Q: What does ML-r2SCAN meta-GGA give for SrCaAgGa (space group Amm2, #38)?
A: The ħω of the lowest plasmon is 10 eV.

Task: estimate the ML-r2SCAN shifted to the HSE06 gap result for Ni(HSeO4)2 (space group P2_1/c, #14).
Answer: direct-transition absorption coefficient α(589 nm) 0 per μm